Learned estimates of DFT results for real and hypothetical materials:

Within ML-r²SCAN, amorphous Fe68Ir18B14 (remark: a learned potential made the glass) is found to have a material density of 10.16 g/cm³.

a-As6S79Sb15 was studied in ML-r2SCAN+rVV10 (remark: a learned potential made the glass), where its material density equals 2.94 g/cm³.

a-Si0.67Ge0.27In0.06O1.97 was studied in ML-r2SCAN+rVV10 (remark: a learned potential made the glass), where its material density equals 2.83 g/cm³.

Within ML-r2SCAN+rVV10, amorphous As31In34Te30Se5 (remark: a learned potential made the glass) is found to have a material density of 5.79 g/cm³.

Ni9W59Zr32 metallic glass was studied in ML-r²SCAN (remark: a learned potential made the glass), where its material density equals 13.35 g/cm³.

Within ML-r2SCAN+rVV10, a-Zr0.52Te0.48O2 (remark: a learned potential made the glass) is found to have a material density of 5.29 g/cm³.

a-Li17P29S54 was studied in ML-r2SCAN+rVV10 (remark: a learned potential made the glass), where its material density equals 2.63 g/cm³.

Within ML-r2SCAN+rVV10, a-Sn0.76Si0.13Zn0.07Mg0.04O1.89 (remark: a learned potential made the glass) is found to have a material density of 5.90 g/cm³.

a-Al0.6B0.28Pb0.12O1.44 was studied in ML-r2SCAN+rVV10 (remark: a learned potential made the glass), where its material density equals 3.72 g/cm³.

a-Nb0.84Al0.16O2.34 was studied in ML-r2SCAN+rVV10 (remark: a learned potential made the glass), where its material density equals 4.05 g/cm³.

a-Ge0.46Zn0.34Si0.15In0.05O1.635 was studied in ML-r2SCAN+rVV10 (remark: a learned potential made the glass), where its material density equals 4.41 g/cm³.

Within ML-r2SCAN+rVV10, amorphous Si77La18B5 oxynitride with 11% N (remark: a learned potential made the glass) is found to have a material density of 3.21 g/cm³.

a-Al0.34Zr0.24Hf0.23Si0.19O1.83 was studied in ML-r2SCAN+rVV10 (remark: a learned potential made the glass), where its material density equals 5.18 g/cm³.

a-Ag21Pb31Se48 was studied in ML-r2SCAN+rVV10 (remark: a learned potential made the glass), where its material density equals 7.42 g/cm³.

Within ML-r2SCAN+rVV10, a-Na6Se94 (remark: a learned potential made the glass) is found to have a material density of 4.22 g/cm³.

Within ML-r2SCAN+rVV10, a-As39Ge29Se18Te14 (remark: a learned potential made the glass) is found to have a material density of 4.92 g/cm³.

B7Fe68Ni9Si16 metallic glass was studied in ML-r²SCAN (remark: a learned potential made the glass), where its material density equals 7.11 g/cm³.

Within ML-r2SCAN+rVV10, a-Sb11Se35Te54 (remark: a learned potential made the glass) is found to have a material density of 5.42 g/cm³.

Within ML-r2SCAN+rVV10, a-Hf0.42Al0.32La0.26O1.71 (remark: a learned potential made the glass) is found to have a material density of 6.86 g/cm³.

Within ML-r2SCAN+rVV10, amorphous Mn66Bi34 oxide (remark: a learned potential made the glass) is found to have a material density of 5.90 g/cm³.

a-La0.8Mg0.11Hf0.09O1.49 was studied in ML-r2SCAN+rVV10 (remark: a learned potential made the glass), where its material density equals 6.33 g/cm³.

Within ML-r2SCAN+rVV10, a-Ta0.69Ti0.13W0.13Bi0.05O2.45 (remark: a learned potential made the glass) is found to have a material density of 6.92 g/cm³.

a-Ge28S4Se15Te53 was studied in ML-r2SCAN+rVV10 (remark: a learned potential made the glass), where its material density equals 5.04 g/cm³.

amorphous Si57Nb43 oxynitride with 39% N was studied in ML-r2SCAN+rVV10 (remark: a learned potential made the glass), where its material density equals 3.80 g/cm³.